According to ML-DFT-r2SCAN, hexagonal Y₃Al₃CrNi₃Pt₃ (space group P6̄) has an E_f of -0.8 eV per atom.

According to ML-DFT-r2SCAN, V3Ge (space group P21/m) has an E_f of -0.3 eV per atom.

At the ML-DFT-r2SCAN level, amorphous Ti51Mo32Pd17 (remark: a learned potential made the glass) shows a formation energy E_f of -0.1 eV per atom.

At the ML-r2SCAN+rVV10 level, the (110) surface of KHg2BS4 (space group Pmn21) shows an ionization energy of 5.3 eV.